ML-DFT (r2SCAN) gives the (111) surface plane of Sr5Hf2N6 [C2/c] a surface formation energy of 0.94 J/m^2.

ML-DFT (r2SCAN) gives the (21-30) surface plane of Mg5Ge3O [P6_3/mcm] a vacuum work function of 3.95 eV.

ML-r²SCAN+rVV10 with HSE06 band edges gives single-layer MoTe2 contacted by Td-WTe2 (remark: this method failed a lab check) a Schottky barrier to the conduction band of 0.97 eV.

ML-r²SCAN+rVV10 with HSE06 band edges gives Rh (111) deposited on orthorhombic perovskite-type SrHfO3 (001) a Schottky barrier to the conduction band of 2.48 eV.

ML-r²SCAN+rVV10 predicts that MgGa3GeN5 [C222_1] has a bulk modulus B of 186 GPa.

ML-r²SCAN+rVV10 predicts that amorphous Al47Sb24La16Ge13 oxide (remark: a learned potential made the glass) has a Young's modulus of elasticity of 106 GPa.

an ML model of a dielectric-dependent hybrid with spin–orbit coupling predicts that the junction between PbZrO3 and LaAlxLu1−xO3 (x = 0.75), pseudomorphic on BiScO3(001) (remark: this method failed a lab check) has a valence-band offset (PbZrO3 minus LaAl0.75Lu0.25O3) of 0.61 eV.

an ML model of the study of a defect (r²SCAN, against HSE06's band edges) predicts that K incorporated on the Ba sublattice (K_Ba) in Ba3PbZrS6 [R-3c] (remark: further charges may be stable) has a defect formation energy at mid-gap under the most favorable growth conditions of -0.35 eV.

ML-hybrid DFT (HSE06) predicts that N on Se's site in CdZnSe2 [Pmn21] (remark: further charges may be stable) has a (0/-1) acceptor level above the valence band of 0.07 eV.

ML-r²SCAN+rVV10, averaged at 300 K predicts that Ba2ZnGe2O7 [P-1] has an average hole effective mass of 5.2 mₑ.

ML-r²SCAN+rVV10 gives non-crystalline Nb0.69Ti0.17Zr0.14O2.345 (remark: a learned potential made the glass) a Young's modulus of elasticity of 83 GPa.

ML-r²SCAN+rVV10 gives non-crystalline Ta0.8Ti0.12Ba0.08O2.32 (remark: a learned potential made the glass) a formation energy of -3.11 eV per atom.